Estimates for ideal, clean interfaces

ML-r2SCAN+rVV10 predicts that Pm-3n V3Si(111) on P-3m1 Pd3P2S8(0001) (remark: this method failed a lab check: work of separation) has a work of separation W<sub>sep</sub> of 3.3 J/m2.
ML-r2SCAN+rVV10 predicts that ScAs(100)/PbS(100) (remark: this method failed a lab check: work of separation) has a work of separation W<sub>sep</sub> of 0.5 J/m2.
ML-r2SCAN+rVV10 predicts that ZnSb<sub>2</sub>O<sub>6</sub>(100)/ZrSiO<sub>4</sub>(110) has a work of separation W<sub>sep</sub> of 1.8 J/m2.
ML-r2SCAN+rVV10 gives I4/mmm SrGa4(101) on Pm-3m RuAl(110) a work of separation W<sub>sep</sub> of 3.2 J/m2.
ML-r2SCAN+rVV10 predicts that TiSi<sub>2</sub>(021) (Cmcm)/TaAs(001) has a work of separation W<sub>sep</sub> of 4.1 J/m2.
ML-r2SCAN+rVV10 predicts that ZrRh<sub>3</sub>(100)/Ba<sub>3</sub>In<sub>2</sub>O<sub>6</sub>(001) (remark: this method failed a lab check: work of separation) has a work of separation W<sub>sep</sub> of 1.7 J/m2.
ML-r2SCAN+rVV10 gives HfSiO<sub>4</sub>(110)/Li<sub>3</sub>Sb(100) a work of separation W<sub>sep</sub> of 0.8 J/m2.
ML-r2SCAN+rVV10 predicts that ScNi<sub>2</sub>(110)/TiAl(110) has a work of separation W<sub>sep</sub> of 3.9 J/m2.
ML-r2SCAN+rVV10 gives Os(0001)/Mo<sub>2</sub>N(101) (remark: this method has passed no lab check, and failed one on pairs that react) a work of separation W<sub>sep</sub> of 4.5 J/m2.
ML-r2SCAN+rVV10 gives PdCoO<sub>2</sub>(0001)/Ca<sub>3</sub>V<sub>2</sub>O<sub>8</sub>(201) (remark: this method failed a lab check: work of separation) a work of separation W<sub>sep</sub> of 1.7 J/m2.
ML-r2SCAN+rVV10 gives Nb<sub>2</sub>AlC(10-10)/Ti<sub>5</sub>Si<sub>3</sub>(10-11) a work of separation W<sub>sep</sub> of 3.1 J/m2.
ML-r2SCAN+rVV10 gives WN(0001)/CsF(110) (remark: this method failed a lab check: work of separation) a work of separation W<sub>sep</sub> of 0.8 J/m2.